Estimated by a model fitted to DFT

{"formula": "Pnma Nb2C(100)/Pnnm OsP2(001) interface", "xc": "estimated r2SCAN+rVV10", "remark": "this method failed a lab check: work of separation", "ideal work of separation [J/m2]": 4.56}
{"formula": "P4_2/mnm TiO2(110)/Pna2_1 ZnCl2(010) interface", "xc": "estimated r2SCAN+rVV10", "ideal work of separation [J/m2]": 0.71}
{"formula": "Pb(111)/Ti-terminated Ti3AlC2(0001) stack", "xc": "estimated r2SCAN+rVV10", "remark": "this method has passed no lab check, and failed one on pairs that react", "ideal work of separation [J/m2]": 2.69}
{"formula": "Im-3m Li(100)/P6/mmm ScB2(11-20) interface", "xc": "estimated r2SCAN+rVV10", "ideal work of separation [J/m2]": 2.3}
{"formula": "Pt(001) on Ti-ended TiB2(0001) (aluminium diboride structure)", "xc": "estimated r2SCAN+rVV10", "remark": "this method has passed no lab check, and failed one on pairs that react", "ideal work of separation [J/m2]": 7.16}
{"formula": "P4_2/mnm MoO2(100)/R-3c Al2O3(11-23) interface", "xc": "estimated r2SCAN+rVV10", "remark": "this method failed a lab check: work of separation", "ideal work of separation [J/m2]": 1.65}
{"formula": "Pm-3n Cr3Si(100)/Pm-3m LaMg(100) interface", "xc": "estimated r2SCAN+rVV10", "ideal work of separation [J/m2]": 2.88}
{"formula": "I4/mmm NbPd3(001)/Fd-3m MgIn2S4(100) interface", "xc": "estimated r2SCAN+rVV10", "remark": "this method failed a lab check: work of separation", "ideal work of separation [J/m2]": 2.34}
{"formula": "P63/mmc BaAgP(10-10) on Fm-3m AgBr(100)", "xc": "estimated r2SCAN+rVV10", "ideal work of separation [J/m2]": 0.88}
{"formula": "Fm-3m Cu(111) on P63/mmc Na3P(10-10)", "xc": "estimated r2SCAN+rVV10", "remark": "this method failed a lab check: work of separation", "ideal work of separation [J/m2]": 0.93}
{"formula": "Cmcm SrSn(111) on P-3m1 CaMg2N2(0001)", "xc": "estimated r2SCAN+rVV10", "remark": "this method failed a lab check: work of separation", "ideal work of separation [J/m2]": 0.72}
{"formula": "Pm-3m PrCd(111)/Pbcn W2C(010) interface", "xc": "estimated r2SCAN+rVV10", "ideal work of separation [J/m2]": 3.57}